Estimated by a model fitted to DFT

P42/mmc PtS(001) on Pnnm PtO2(010)
functional: estimated r²SCAN+rVV10
work of separation: 1.28 J/m²

Immm CsS(010) on a P6$_{3}$/mmc Na$_{3}$P(10-10) substrate
functional: estimated r²SCAN+rVV10
work of separation: 0.34 J/m²

P6$_{3}$/mmc Nd(0001) on a Pm-3m TbMg(111) substrate
functional: estimated r²SCAN+rVV10
work of separation: 1.53 J/m²

Fd-3m HfMo$_{2}$(100) on a Pm-3m Sr$_{3}$SnO(100) substrate
functional: estimated r²SCAN+rVV10
work of separation: 2.67 J/m²

K(110) coating on fluorite-structured PbF$_{2}$(110)
functional: estimated r²SCAN+rVV10
remark: this method failed a lab check: a work of adhesion's change between two substrates
work of separation: 0.49 J/m²

P2$_{1}$/c As$_{2}$Se$_{3}$(010) on a Pa-3 PtAs$_{2}$(110) substrate
functional: estimated r²SCAN+rVV10
work of separation: 0.6 J/m²

Fm-3m TiN(100) on a Fm-3m Rh(111) substrate
functional: estimated r²SCAN+rVV10
work of separation: 2.9 J/m²

Fm-3m RbF(100) on a Pnnm FeAs$_{2}$(001) substrate
functional: estimated r²SCAN+rVV10
work of separation: 0.55 J/m²

R-3m RbHoO2(10-14) on P41212 TeO2(110)
functional: estimated r²SCAN+rVV10
work of separation: 1.18 J/m²

P4mm BaTiO$_{3}$(110) on a P2$_{1}$/c Ba$_{3}$As$_{14}$(010) substrate
functional: estimated r²SCAN+rVV10
work of separation: 0.7 J/m²

Im-3m Mo(100) on a P-4m2 AlGaAs$_{2}$(001) [zincblende (100)] substrate
functional: estimated r²SCAN+rVV10
remark: this method failed a lab check: work of separation
work of separation: 2.78 J/m²

P63/mmc WB2(0001) on P6/mmm YSi2(10-11)
functional: estimated r²SCAN+rVV10
work of separation: 3.93 J/m²

P-3m1 MgI$_{2}$(01-11) on a R-3m Sb$_{2}$Te$_{3}$(0001) substrate
functional: estimated r²SCAN+rVV10
work of separation: 0.21 J/m²

Immm Nb$_{3}$B$_{4}$(101) on a P4$_{2}$/nmc HfO$_{2}$(101) substrate
functional: estimated r²SCAN+rVV10
remark: this method failed a lab check: work of separation
work of separation: 2.44 J/m²

P3$_{1}$21 AlAsO$_{4}$(0001) on a Fm-3m SrCl$_{2}$(111) substrate
functional: estimated r²SCAN+rVV10
work of separation: 0.99 J/m²

P4/mmm NbIr(100) on a F-43m CuI(100) substrate
functional: estimated r²SCAN+rVV10
remark: this method failed a lab check: work of separation
work of separation: 1.66 J/m²